# A fitted model's guesses (not simulated directly)

compound & method & remark & dielectric constant κ (static) \\
\hline
amorphous La74Na26 oxide & ML-r²SCAN & a learned potential made the glass & 22 \\
amorphous P50Hf50 oxynitride with 23% N & ML-r²SCAN & a learned potential made the glass & 11 \\
amorphous Al₀.₇₄Mg₀.₂₂Nb₀.₀₄O₁.₄₃ & ML-r²SCAN & a learned potential made the glass & 9 \\
a-Nb$_{20.1}$Zr$_{7.2}$Ge$_{2.7}$O$_{70}$ & ML-r²SCAN & a learned potential made the glass & 21 \\
amorphous Te46Zr29La13Ge12 oxide & ML-r²SCAN & a learned potential made the glass & 17 \\
a-In$_{26.3}$Sn$_{7.8}$Zn$_{3.9}$Ga$_{1.2}$O$_{60.8}$ & ML-r²SCAN & a learned potential made the glass & 16 \\
amorphous Al₀.₆₁La₀.₂₁In₀.₁₈O₁.₅ & ML-r²SCAN & a learned potential made the glass & 13 \\
a-Ta$_{25.4}$Ba$_{4.1}$K$_{1.9}$O$_{68.6}$ & ML-r²SCAN & a learned potential made the glass & 18 \\
amorphous Al54Na22Si15Y9 oxide & ML-r²SCAN & a learned potential made the glass & 8 \\
amorphous In₀.₈₂Ge₀.₁₄Sn₀.₀₄O₁.₅₉ & ML-r²SCAN & a learned potential made the glass & 15 \\
amorphous Ge41Zn39Mg20 oxide & ML-r²SCAN & a learned potential made the glass & 10 \\
amorphous Ta₀.₉La₀.₁O₂.₄ & ML-r²SCAN & a learned potential made the glass & 19 \\
amorphous Ta₀.₇₃Ti₀.₁₅W₀.₀₈Ba₀.₀₄O₂.₄₀₅ & ML-r²SCAN & a learned potential made the glass & 20 \\
amorphous Ge₂₇Ni₂₉S₁₅Sb₂₉ & ML-r²SCAN & a learned potential made the glass & 26 \\
amorphous Si₀.₉₁Nb₀.₀₉O₂.₀₄₅ & ML-r²SCAN & a learned potential made the glass & 4.3 \\
amorphous La₀.₇₄Te₀.₁₅W₀.₁₁O₁.₇₄ & ML-r²SCAN & a learned potential made the glass & 22 \\